# A fitted model's guesses for known or invented materials (not simulated directly)

ML-r2SCAN+rVV10 with HSE06 band edges run on PtCoO2(0001) [R-3m]/Sr4P2O(001) [I4/mmm] interface (remark: this method failed a lab check) finished: Ec − EF at the interface = 0.37 eV
ML-r2SCAN with HSE06 band edges run on ordered BeSe0.2S0.8 (space group Cc, no. 9), V_Se center, in the growth that favours it most (remark: further charges may be stable) finished: E_form (EF at midgap) = 2.67 eV
ML-r2SCAN meta-GGA run on MgTiTeO6 (space group R32, no. 155) finished: low-frequency dielectric constant = 16.0
ML-r2SCAN meta-GGA run on Ca2MgPd3Sn4 (space group P-4m2, no. 115) (remark: without LO-TO splitting) finished: maximum zone-center phonon frequency (no LO-TO splitting) = 233 cm^-1
ML-r2SCAN meta-GGA run on Rb4AlTc6S14 (space group R-3m, no. 166) finished: electronic part of the relative permittivity (εel) = 7.68
ML-HSE06 + SOC run on In0.0625Al0.4375Ga0.5As0.6875Sb0.3125/InAs0.375P0.625 on GaSb(001) (remark: this method failed a lab check) finished: CBM of InAs0.375P0.625 relative to In0.0625Al0.4375Ga0.5As0.6875Sb0.3125 = -0.45 eV
ML-r2SCAN meta-GGA run on ordered Ba0.75Sr0.25Au(100) surface (space group Im-3m, no. 229) finished: specific surface energy = 0.56 J/m^2
ML-r2SCAN meta-GGA run on Zr13Pd11Cu2Ge13 (space group R3, no. 146), V_Zr^0 center, Zr-rich finished: formation energy = 1.70 eV
ML-r2SCAN meta-GGA run on Ba6MgGa (space group I4/mmm, no. 139) finished: formation energy from the elements = -0.11 eV per atom
ML-r2SCAN meta-GGA run on La2Pt4GaSi (space group P-3m1, no. 164) finished: compression modulus = 121 GPa
ML-r2SCAN meta-GGA run on Au with In in solid solution (800 K) finished: free energy change per solute atom on segregation from the bulk to grain boundaries = -0.24 eV
ML-r2SCAN meta-GGA run on Co2MnGa (space group P4/mmm), (001) surface finished: specific surface energy = 2.11 J/m^2
ML-r2SCAN meta-GGA run on Ta14Ti14CdAgIr2 (space group Pbam, no. 55) finished: formation energy from the elements = -0.10 eV per atom
ML-r2SCAN+rVV10 run on Ni2Si(101) [Pnma] grown on RbTbS2(10-11) [R-3m] (remark: this method failed a lab check) finished: ideal work of separation (W_sep) = 0.94 J/m^2
ML-r2SCAN meta-GGA run on Ca4GeN4 (space group P21/c, no. 14) finished: Tr(κL)/3 of the isotopically pure material at room temperature (BTE, r2SCAN functional) = 3.7 W/m·K
an ML model of a learned potential run on amorphous As31Se48Si21 finished: mass density ρm = 3.55 g/cm3
ML-r2SCAN meta-GGA run on Pd8Zn7(130) surface (space group Immm, no. 71) finished: specific surface energy = 1.46 J/m^2
ML-HSE06 hybrid DFT run on Mg25Mn4Ni7PdO40 (space group Pn-3m, no. 224) finished: electronic part of the relative permittivity (εel) = 3.85
ML-r2SCAN meta-GGA run on V15Ga6SiC3 (space group P-6, no. 174) finished: formation energy from the elements = -0.44 eV per atom
ML-r2SCAN meta-GGA run on Y2Ni3Ga5 (space group Ibam) finished: compression modulus = 114 GPa
ML-r2SCAN+rVV10 run on Cs(110) [Im-3m] grown on MoSe2(0001) [P63/mmc] (remark: this method failed a lab check) finished: ideal work of separation (W_sep) = 0.58 J/m^2
ML-r2SCAN meta-GGA run on MgIr2/α-Ga2O3(0001) contact finished: interface energy E_int = -0.03 J/m^2
ML-r2SCAN+rVV10 with HSE06 band edges run on Ti2O(01-11) [P-3m1]/Ca3PN(110) [Pm-3m] interface (remark: this method failed a lab check) finished: Ec − EF at the interface = 0.84 eV
ML-r2SCAN meta-GGA run on Ni2In3/AlGaSb2(110) contact finished: interface energy E_int = 0.73 J/m^2
ML-r2SCAN meta-GGA run on amorphous Al39B31Zr26Ti4 oxide (remark: a learned potential made the glass) finished: static relative permittivity = 10.6
ML-r2SCAN+rVV10 with HSE06 band edges run on HfO2(100) [Pca21] with a Mg2NF(101) [I41/amd] overlayer finished: VBM of Mg2NF relative to HfO2 = 2.69 eV
ML-r2SCAN meta-GGA run on Fr3Ga2F9 (space group P63/mmc, no. 194) finished: effective mass of holes = 23.0 m₀
ML-r2SCAN+rVV10 run on monolayer ZrS3 on NbS2 finished: unrelaxed work of separation W_sep = 0.28 J/m^2
ML-r2SCAN+rVV10 run on bilayer Nb3Cl8 (remark: this method failed a lab check) finished: work of adhesion (Wad) = 0.232 J/m^2
ML-r2SCAN+rVV10 run on Mg2Al2Te5 (space group P-3m1, no. 164) finished: modulus of elasticity in shear = 17.3 GPa
ML-DD-RSH-CAM run on K6LaCuSe7O22 (space group Pm, no. 6), V_Se center (remark: further charges may be stable) finished: donor level (+1/0) above Ev = 2.24 eV
ML-r2SCAN with HSE06's shift run on amorphous In0.8Si0.2O1.6 (remark: a learned potential made the glass; this method failed a lab check) finished: predicted optical band gap Eg from the Tauc plot = 2.56 eV